These calculated values have been blurred a little, so none is exact

Crystal, Space group, Case, Method, Remark, Result
baddeleyite-type HfO2, -, complex of Ti substituting for Hf and Ca substituting for Hf (TiHf–CaHf), approximate HSE06 hybrid DFT, the host may rearrange around Ca_Hf–Ti_Hf(0); the host may rearrange around Ca_Hf(0), pairing energy (positive = bound) for Ca_Hf⁰ + Ti_Hf⁰ → (Ca_Hf-Ti_Hf)⁰ 0.11 eV
h-BN, P6_3/mmc, complex of O substituting for N and antisite B on the N sublattice (ON–BN), approximate HSE06 hybrid DFT, -, pairing energy (positive = bound) for neutral defects 3.07 eV
w-AlN, -, complex of Zr substituting for Al and Ge substituting for Al (ZrAl–GeAl), approximate HSE06 hybrid DFT, -, pairing energy (positive = bound) for Ge_Al⁻ + Zr_Al⁺ → (Ge_Al-Zr_Al)⁰ 1.25 eV
monoclinic Ga2O3, -, complex of Si substituting for Ga and Si substituting for Ga (SiGa–SiGa), approximate HSE06 hybrid DFT, -, pairing energy (positive = bound) for Fermi level in the middle of the gap -0.57 eV
InGaZnO4, P2/m, "complex of a native O interstitial and antisite Ga on the Zn sublattice (O_i–Ga_Zn), an ordered alloy", approximate HSE06 hybrid DFT, -, pairing energy (positive = bound) for Ga_Zn⁺ + O_i²⁻ → (Ga_Zn-O_i)⁻ 1.41 eV
bixbyite Sc2O3, -, complex of a Sc monovacancy and F substituting for O (VSc–FO), approximate HSE06 hybrid DFT, the host may rearrange around F_O–v_Sc(+2); the host may rearrange around v_Sc(+2); a lower state of v_Sc(+2) may be missing, pairing energy (positive = bound) for Fermi level at the host's own trapped hole's level 0.05 eV
wurtzite GaN, P6_3mc, complex of Fe substituting for Ga and F substituting for N (FeGa–FN), approximate HSE06 hybrid DFT, -, pairing energy (positive = bound) for Fermi level in the middle of the gap 0.72 eV
4H-SiC, P63mc, As on Si's site next to interstitial C, approximate HSE06 hybrid DFT, -, pairing energy (positive = bound) for As_Si⁺ + C_i²⁺ → (As_Si-C_i)³⁺ -1.68 eV
alpha-quartz SiO2, P3_221, complex of Cu at an interstitial site and Ge substituting for Si (Cu_i–Ge_Si), approximate HSE06 hybrid DFT, -, pairing energy (positive = bound) for Ge_Si⁰ + Cu_i⁺ → (Ge_Si-Cu_i)⁺ -0.12 eV
zircon (ZrSiO4), -, complex of H at an interstitial site and H at an interstitial site (H_i–H_i), approximate HSE06 hybrid DFT, -, pairing energy (positive = bound) for neutral defects 3.97 eV
rock salt MgO, -, complex of Na substituting for Mg and B substituting for Mg (NaMg–BMg), approximate HSE06 hybrid DFT, -, pairing energy (positive = bound) for neutral defects 6.45 eV
cubic Y2O3, -, complex of Ge substituting for Y and Al substituting for Y (GeY–AlY), approximate HSE06 hybrid DFT, the host may rearrange around Al_Y–Ge_Y(+3), pairing energy (positive = bound) for Al_Y²⁺ + Ge_Y⁺ → (Al_Y-Ge_Y)³⁺ -0.47 eV